Machine-learning estimates, not calculations

crystal & symmetry & case & method & result \\
\hline
monoclinic ZrO2 & - & substitutional Sr on the Zr site and one Zr atom in an interstitial position on neighbouring sites & estimated HSE06 & binding energy (attraction positive) for Sr_Zr(-2) + Zr_i(+4) → Sr_Zr–Zr_i(+2) 2.23 eV \\
alpha-Al2O3 & - & La on Al's site next to interstitial Na & ML-predicted HSE06 & defect-pair binding energy for La_Al(+2) + Na_i(+1) → La_Al–Na_i(+3) -0.29 eV \\
silicon & - & Ag on Si's site next to Au on Si's site & ML-estimated HSE06 & binding energy (positive if they attract) (Ag_Si(0) + Au_Si(-1) → Ag_Si–Au_Si(-1)) 1.71 eV \\
SiGe, ordered as zinc blende (the real alloy is random) & - & nearest-neighbor pair of substitutional S on the Ge sublattice and substitutional In on the Si sublattice & ML-estimated HSE06 & stabilization energy of the pair in In_Si(-1) + S_Ge(0) → In_Si–S_Ge(-1) 0.79 eV \\
beta-Ga2O3 & C2/m & La substituting for Ga beside substitutional C on the O sublattice & estimated HSE06 & E_B (neutral) -0.42 eV \\
monoclinic HfO2 & - & N atom at an interstitial site beside a F interstitial & ML-predicted HSE06 & binding energy of the neutral pair 2.26 eV \\
sinoite (disilicon dinitride oxide) & - & pair made of N-site S and a vanadium interstitial & estimated HSE & E_b (S_{N}⁻¹ + vanadiumᵢ⁻¹ -> (S_{N}-vanadiumᵢ)⁻², isolated defects minus complex) -0.03 eV \\
wurtzite GaN & P63mc & Mg occupying one Ga site immediately neighbouring Ta at a site normally held by Ga & ML-predicted HSE06 & binding energy (positive if they attract) (between neutral defects) 3.47 eV \\